These calculated values have been blurred a little, so none is exact

The N vacancy in h-boron nitride [No. 194] was studied in approximate HSE06, where its (0/−) thermodynamic transition level above the valence band edge equals 4.26 eV.

Within approximate HSE06, Ti substituting for Al adjacent to Si substituting for Al in corundum (aluminium oxide) is found to have a (−/2−) thermodynamic transition level above the valence band edge of 7.46 eV.

Sr substituting for Zr adjacent to La substituting for Zr in baddeleyite (zirconium oxide) was studied in approximate HSE06 (remark: the host may rearrange around La_Zr–Sr_Zr(0); the host may rearrange around Sr_Zr(0)), where its pair binding energy for neutral pair from neutral constituents (positive if bound) equals 0.94 eV.

Within approximate HSE06, Zr substituting for La adjacent to Ge substituting for La in A-lanthanum(III) oxide is found to have a pair binding energy for (Ge_{La}–Zr_{La})[2+] formed from Ge_{La}[+] + Zr_{La}[+] (positive if bound) of 0.07 eV.

Interstitial W diffusion in zinc-blende ZnTe (net charge 0, unpaired electrons: 4) was studied in approximate HSE06 (remark: The search reached its limit of time before it had tried every likely hop, so a lower path is likelier than usual), where its 3D migration barrier equals 0.86 eV.

Within approximate HSE06, Mg substituting for Al adjacent to B substituting for Al in 2H-aluminium nitride is found to have a pair binding energy for (B_{Al}–Mg_{Al})[0] formed from B_{Al}[0] + Mg_{Al}[0] (positive if bound) of 0.64 eV.

Within approximate HSE06, interstitial O adjacent to Nb substituting for Hf in monoclinic hafnium dioxide [No. 14] (remark: Nb_Hf–O_i(+1) is lower with its parts further apart) is found to have a (2+/+) thermodynamic transition level above the valence band edge of 0.78 eV.

Within approximate HSE06, the Y vacancy adjacent to Ca substituting for Y in cubic yttrium(III) oxide [No. 206] (remark: the host may rearrange around Ca_Y–v_Y(-1)) is found to have a (−/3−) thermodynamic transition level above the valence band edge of 2.37 eV.

Within approximate HSE06, a H interstitial adjacent to the O vacancy in rutile stannic oxide is found to have a pair binding energy for Fermi energy at mid-gap (positive if bound) of -0.57 eV.

Ti substituting for Ga adjacent to S substituting for O in β-gallia [No. 12] was studied in approximate HSE06, where its pair binding energy for neutral pair from neutral constituents (positive if bound) equals -0.16 eV.

Within approximate HSE06, Zr substituting for In adjacent to Sn substituting for In in bixbyite indium sesquioxide is found to have a pair binding energy for neutral pair from neutral constituents (positive if bound) of -0.15 eV.

Within approximate HSE06, N on O's site next to Y on Zr's site in HfZrO4 [Pc] (an ordered alloy) is found to have a (3+/2+) thermodynamic transition level above the valence band edge of 1.66 eV.

Within approximate HSE06, a N antisite on the O site adjacent to F substituting for O in sinoite (disilicon dinitride oxide) is found to have a pair binding energy for (F_{O}–N_{O})[0] formed from F_{O}[+] + N_{O}[−] (positive if bound) of 0.71 eV.

N substituting for C adjacent to a C antisite on the Si site in 4H-carborundum was studied in approximate HSE06, where its pair binding energy for (C_{Si}–N_{C})[+] formed from C_{Si}[0] + N_{C}[+] (positive if bound) equals 0.51 eV.

A substitutional In atom adjacent to a substitutional B atom in elemental silicon-I was studied in approximate HSE06, where its (0/−) thermodynamic transition level above the valence band edge equals 0.21 eV.

Na substituting for Zn adjacent to Ag substituting for Zn in wurtzite zinc(II) oxide [No. 186] was studied in approximate HSE06, where its (0/−) thermodynamic transition level below the conduction band edge equals 1.75 eV.

A H interstitial adjacent to a H interstitial in α-quartz silicon dioxide was studied in approximate HSE06 (remark: the host may rearrange around H_i–H_i(-2)), where its (0/2−) thermodynamic transition level above the valence band edge equals 7.07 eV.

A substitutional Ga atom adjacent to a substitutional Ga atom in diamond-cubic germanium was studied in approximate HSE06 (remark: Ga_Ge–Ga_Ge(0) may not be converged), where its pair binding energy for (Ga_{Ge}–Ga_{Ge})[0] formed from Ga_{Ge}[−] + Ga_{Ge}[−] + 2 h⁺ (positive if bound) equals -0.18 eV.

Within approximate HSE06, Y substituting for Hf adjacent to Ti substituting for Hf in hafnium orthosilicate (HfSiO4) [No. 141] is found to have a (+/0) thermodynamic transition level below the conduction band edge of 7.14 eV.

Within approximate r2SCAN, Cl migration by the interstitial mechanism in LaAlO3 [R-3c] (rhombohedral, charge +1) is found to have a 3D migration barrier of 1.64 eV.

Zr migration by the interstitial mechanism in GaP [F-43m] (zinc-blende, charge 0, unpaired electrons: 2) was studied in approximate r2SCAN, where its 3D migration barrier equals 1.35 eV.

The Sn–vacancy pair in carbon (C) [No. 227] was studied in approximate HSE06, where its (0/−) thermodynamic transition level above the valence band edge equals 2.14 eV.

Ti substituting for Mo adjacent to F substituting for S in 2H-molybdenum(IV) sulfide was studied in approximate HSE06, where its pair binding energy for (F_{S}–Ti_{Mo})[0] formed from F_{S}[+] + Ti_{Mo}[−] (positive if bound) equals 1.12 eV.

A Zn antisite on the Ga site adjacent to Sn substituting for Ga in indium gallium zinc oxide (InGaZnO4) [No. 10] (an ordered alloy) was studied in approximate HSE06, where its (+/0) thermodynamic transition level above the valence band edge equals -0.1 eV.